Surrogate-model predictions

Within ML-r2SCAN+rVV10, the MgB2 (10-11)/cubic GeTe (100) interface (remark: this method failed a lab check: work of separation) is found to have a work of separation of 1.29 J/m².
the Rb2PtCl6 (111)/PbF2 (111) interface was studied in ML-r2SCAN+rVV10, where its work of separation equals 0.36 J/m².
Within ML-r2SCAN+rVV10, the NbRu (110)/Cs2S3 (110) interface (remark: this method failed a lab check: work of separation) is found to have a work of separation of 1.56 J/m².
Within ML-r2SCAN+rVV10, the WSe2 (0001)/Ca3SiO (110) interface is found to have a work of separation of 0.56 J/m².
the CoPt (001)/LaOS (110) interface was studied in ML-r2SCAN+rVV10 (remark: this method failed a lab check: work of separation), where its work of separation equals 1.62 J/m².
the NiB (010)/TiAl (101) interface was studied in ML-r2SCAN+rVV10, where its work of separation equals 3.55 J/m².
Within ML-r2SCAN+rVV10, F-43m BP(110) on F-43m BeSe(110) is found to have a work of separation of 0.75 J/m².
I4/mmm Y2BiO2(101) on I222 Ag2BaSnSe4(001) was studied in ML-r2SCAN+rVV10 (remark: this method failed a lab check: work of separation), where its work of separation equals 1.09 J/m².
Within ML-r2SCAN+rVV10, the TiSi2 (010) [Cmcm]/NbGa3 (112) interface is found to have a work of separation of 3.03 J/m².
P-6m2 TaN(11-20) on Pnma Co2Si(100) was studied in ML-r2SCAN+rVV10, where its work of separation equals 4.23 J/m².
Within ML-r2SCAN+rVV10, the TaO2 (101)/TiTe2 (0001) interface is found to have a work of separation of 0.67 J/m².
the ZnRh2O4 (110)/CsBr (110) interface was studied in ML-r2SCAN+rVV10, where its work of separation equals 1.12 J/m².